Within ML-r2SCAN shifted to the HSE06 gap, rhombohedral K₃Ca₆ZrBi₃O₂₀ in No. 148 is found to have an absorption threshold for vertical transitions at α = 1 μm⁻¹ of 3.67 eV.

trigonal Cu₃Cd(OH)₆Cl₂ in No. 164 was studied in ML-r2SCAN+rVV10 shifted to the HSE06 gap, where its absorption threshold for vertical transitions at α = 1 μm⁻¹ equals 3.99 eV.

Within ML-r2SCAN+rVV10 shifted to the HSE06 gap, monoclinic HgReF₆ in No. 12 is found to have an absorption threshold for vertical transitions at α = 1 μm⁻¹ of 3.05 eV.

Sm4Be7ZnGe4O22 in P-1 was studied in ML-r2SCAN shifted to the HSE06 gap, where its absorption threshold for vertical transitions at α = 1 μm⁻¹ equals 6.30 eV.

Within ML-r2SCAN shifted to the HSE06 gap with spin–orbit coupling, hexagonal LaHPo in No. 187 is found to have an absorption threshold for vertical transitions at α = 1 μm⁻¹ of 2.00 eV.

orthorhombic Ra₃Ta₂ZnO₉ in No. 63 was studied in ML-r2SCAN shifted to the HSE06 gap, where its absorption threshold for vertical transitions at α = 1 μm⁻¹ equals 5.06 eV.

Within ML-r2SCAN+U shifted to the HSE06 gap, Sr6Fe10Cl8O17 in Pbam is found to have an absorption threshold for vertical transitions at α = 1 μm⁻¹ of 3.37 eV.

Within ML-r2SCAN shifted to the HSE06 gap with spin–orbit coupling, orthorhombic K₄Au₂BiAs in No. 38 is found to have an absorption threshold for vertical transitions at α = 1 μm⁻¹ of 1.59 eV.

KAs4O6F in P6/mmm was studied in ML-r2SCAN+rVV10 shifted to the HSE06 gap, where its absorption threshold for vertical transitions at α = 1 μm⁻¹ equals 4.99 eV.

Within ML-r2SCAN+U+rVV10 shifted to the HSE06 gap, orthorhombic Cs₂RbUCl₆ in No. 59 is found to have an absorption threshold for vertical transitions at α = 1 μm⁻¹ of 3.00 eV.

CaLa4S7 in Cm was studied in ML-r2SCAN shifted to the HSE06 gap, where its absorption threshold for vertical transitions at α = 1 μm⁻¹ equals 2.75 eV.

monoclinic K₃Ba₂NpO₆ in No. 12 was studied in ML-r2SCAN shifted to the HSE06 gap, where its absorption threshold for vertical transitions at α = 1 μm⁻¹ equals 3.45 eV.

Within ML-r2SCAN shifted to the HSE06 gap, rhombohedral K₂Sn(NH₂)₆ in No. 148 is found to have an absorption threshold for vertical transitions at α = 1 μm⁻¹ of 4.10 eV.

rhombohedral MgZr(GaO₃)₂ in No. 148 was studied in ML-r2SCAN shifted to the HSE06 gap, where its absorption threshold for vertical transitions at α = 1 μm⁻¹ equals 5.94 eV.

Within ML-r2SCAN shifted to the HSE06 gap, orthorhombic Na₂UPuF₈ in No. 47 is found to have an absorption threshold for vertical transitions at α = 1 μm⁻¹ of 1.85 eV.

cubic Na₆CaI₈ in No. 225 was studied in ML-r2SCAN+rVV10 shifted to the HSE06 gap, where its absorption threshold for vertical transitions at α = 1 μm⁻¹ equals 5.02 eV.

triclinic C₂₀H₁₂AgN₃O₃ in No. 2 was studied in ML-r2SCAN+rVV10 shifted to the HSE06 gap, where its absorption threshold for vertical transitions at α = 1 μm⁻¹ equals 3.02 eV.

Within ML-r2SCAN+rVV10 shifted to the HSE06 gap, hexagonal CsHoS₂ in No. 194 is found to have an absorption threshold for vertical transitions at α = 1 μm⁻¹ of 3.76 eV.

monoclinic CdFeSi₂O₆ in No. 15 was studied in ML-r2SCAN+U shifted to the HSE06 gap, where its absorption threshold for vertical transitions at α = 1 μm⁻¹ equals 3.84 eV.

tetragonal H₂₄C₅N₁₀O₆ in No. 81 was studied in ML-r2SCAN+rVV10 shifted to the HSE06 gap, where its absorption threshold for vertical transitions at α = 1 μm⁻¹ equals 6.84 eV.

tetragonal SrLaAlTiO₆ in No. 82 was studied in ML-r2SCAN shifted to the HSE06 gap, where its absorption threshold for vertical transitions at α = 1 μm⁻¹ equals 4.61 eV.

Ag3IBr2 in Imm2 was studied in ML-r2SCAN+rVV10 shifted to the HSE06 gap, where its absorption threshold for vertical transitions at α = 1 μm⁻¹ equals 2.37 eV.

cubic Na₄Ga₃Ti₃O₁₂I in No. 218 was studied in ML-r2SCAN shifted to the HSE06 gap, where its absorption threshold for vertical transitions at α = 1 μm⁻¹ equals 4.95 eV.

monoclinic Zn₂Al₂O₅ in No. 12 was studied in ML-r2SCAN shifted to the HSE06 gap, where its absorption threshold for vertical transitions at α = 1 μm⁻¹ equals 4.93 eV.